Machine-learning estimates, not calculations

estimated r2SCAN+rVV10 predicts that tetragonal Ti$_2$N(111) on a tetragonal NbP(001) substrate has a work of interfacial separation of 3.91 J m-2. estimated r2SCAN+rVV10 gives marcasite-type NiSb$_2$(101) on a cubic ScPtSb(110) substrate (remark: this method failed a lab check: work of separation) a work of interfacial separation of 1.5 J m-2. estimated r2SCAN+rVV10 predicts that rutile-type IrO$_2$(100) on a monoclinic Pt$_5$Se$_4$(001) substrate has a work of interfacial separation of 1.46 J m-2. estimated r2SCAN+rVV10 predicts that cubic RuAl(100) on a tetragonal Ca$_4$As$_2$O(001) substrate (remark: this method failed a lab check: work of separation) has a work of interfacial separation of 2.39 J m-2. estimated r2SCAN+rVV10 gives body-centered cubic K(110) on a hexagonal NbN(10$\bar{1}$2) substrate a work of interfacial separation of 1.34 J m-2. estimated r2SCAN+rVV10 predicts that hexagonal Mg(0001) on a cubic ZnSe(100) substrate (remark: this method failed a lab check: work of separation) has a work of interfacial separation of 0.7 J m-2. estimated r2SCAN+rVV10 predicts that hexagonal Hf$_3$Al$_3$C$_5$(0001) on a hexagonal perovskite Ba$_5$Nb$_4$O$_{15}$(0001) substrate (remark: this method failed a lab check: work of separation) has a work of interfacial separation of 2.13 J m-2. estimated r2SCAN+rVV10 predicts that cubic VN(100) on an orthorhombic Na$_2$PtO$_2$(001) substrate (remark: this method failed a lab check: work of separation) has a work of interfacial separation of 0.66 J m-2. estimated r2SCAN+rVV10 predicts that oP$_{10}$-CrB$_4$(101) on a cubic SrHg(100) substrate has a work of interfacial separation of 2.49 J m-2. estimated r2SCAN+rVV10 gives orthorhombic TiGe$_2$(010) on a tetragonal CuAl$_2$(110) substrate a work of interfacial separation of 2.2 J m-2. estimated r2SCAN+rVV10 gives tetragonal Sn(100) on an orthorhombic Zr$_3$AlN(010) substrate a work of interfacial separation of 2.97 J m-2. estimated r2SCAN+rVV10 gives rock-salt NbN(100) on a tetragonal Ta$_4$N$_5$(001) substrate a work of interfacial separation of 4.04 J m-2. estimated r2SCAN+rVV10 gives cubic Cu$_3$VS$_4$(110) on a cubic Si(110) substrate a work of interfacial separation of 1.24 J m-2. estimated r2SCAN+rVV10 gives cubic AuZn(111) on a Mn5Si3-type Ti$_5$Si$_3$(0001) substrate a work of interfacial separation of 3.69 J m-2. estimated r2SCAN+rVV10 gives tetragonal MoO$_2$(100) on an orthorhombic HfSi(210) substrate a work of interfacial separation of 1.92 J m-2. estimated r2SCAN+rVV10 gives CuAu-type NbIr(100) on a tetragonal Mo$_2$N(001) substrate a work of interfacial separation of 4.02 J m-2.